* AuPd$_{3}$V$_{4}$O$_{12}$ (R$\bar{3}$): ML-r2SCAN+U interband ε2 (5 eV) 7.09
* TiZn$_{2}$Al$_{2}$ (P4/mbm): ML-DFT (r2SCAN) interband ε2 (5 eV) 11.0
* ScPdC$_{2}$ (P4/nmm): ML-DFT (r2SCAN) interband ε2 (5 eV) 6.69
* SrBa5 (Ama2): ML-DFT (r2SCAN) interband ε2 (5 eV) 1.29
* SrFeP$_{3}$Rh$_{2}$Au$_{4}$ (I$\bar{4}$m2): ML-DFT (r2SCAN) interband ε2 (5 eV) 7.13
* Ti$_{4}$IrAu$_{3}$ (P4/mmm): ML-DFT (r2SCAN) interband ε2 (5 eV) 10.4
* Ti$_{8}$Se$_{3}$OCl$_{4}$ (R$\bar{3}$m): ML-DFT (r2SCAN) interband ε2 (5 eV) 4.67
* TaCoCu$_{2}$ (P4/mmm): ML-DFT (r2SCAN) interband ε2 (5 eV) 9.5
* La$_{4}$IrGe$_{3}$ (Pmm2): ML-DFT (r2SCAN) interband ε2 (5 eV) 8.9
* Ni$_{2}$Rh$_{5}$N (Pbam): ML-DFT (r2SCAN) interband ε2 (5 eV) 6.30
* MgAu$_{4}$Bi$_{5}$ (P$\bar{4}$m2): ML-DFT (r2SCAN) interband ε2 (5 eV) 4.92
* AuZn$_{6}$Al$_{5}$ (C2/m): ML-DFT (r2SCAN) interband ε2 (5 eV) 2.52
* Re3GaTiY6O5 (P6_3mc, #186): ML-DFT (r2SCAN) interband ε2 (5 eV) 5.76
* UGeSe (I4/mmm): ML-DFT (r2SCAN) interband ε2 (5 eV) 10.1
* LaSiRu (P-1): ML-r2SCAN+rVV10 interband ε2 (5 eV) 9.0
* ScPd$_{8}$Ag$_{2}$ (C2/m): ML-DFT (r2SCAN) interband ε2 (5 eV) 5.70